Machine-learning estimates, not calculations

Hf0.5Zr0.5O2 in hafnia's polar orthorhombic form, with Hf and Zr in alternate (001) planes, C on O's site next to Re on Zr's site by ML-predicted HSE06 (remark: shallow levels aren't counted) → ε(0/-1) above the valence band maximum 3.64 eV